Estimated by a model fitted to DFT

| Compound | System | Method | Remark | Result |
|---|---|---|---|---|
| alpha-quartz SiO2 | F on O's site next to interstitial Cu | estimated HSE06 | - | binding energy (positive if they attract) (F_O(-1) + Cu_i(+1) → F_O–Cu_i(0)) 2.59 eV |
| α-Al2O3 | Na on Al's site next to Na on Al's site | ML-HSE06 | - | binding energy (positive if they attract) (Fermi level at the conduction band's bottom) -1.51 eV |
| ferroelectric orthorhombic HfO2 | substitutional Na on the Hf sublattice next to interstitial Fe | ML-estimated HSE06 | shallow levels aren't counted | thermodynamic +1/0 level above the valence band 1.62 eV |
| zircon, ZrSiO4 | Al-on-Si substitution and the Mg-on-Zr substitution side by side | surrogate HSE06 | shallow levels aren't counted | transition level for +1/0 relative to the VBM 0.35 eV |
| zinc-blende ZnTe | first-neighbour pair formed by C at a site normally held by Te and P substituting for Te | surrogate HSE06 | - | defect-pair binding energy for C_Te(-2) + P_Te(-1) → C_Te–P_Te(-3) -0.47 eV |
| bulk hexagonal BN | Mn substituting for B immediately neighbouring Ge substituting for B | surrogate HSE06 | shallow levels aren't counted | charge transition level (+2/+1) below the conduction band minimum 4.95 eV |
| wurtzite ZnO | Nb_Zn-P_Zn pair | ML-predicted HSE06 | shallow levels aren't counted | +3/+2 thermodynamic level below the CBM 0.94 eV |
| zinc-blende InP | Zr on In's site next to interstitial H | ML-estimated HSE06 | - | energy lowering upon pairing, Zr_In(+1) + H_i(+1) → Zr_In–H_i(+2) -0.23 eV |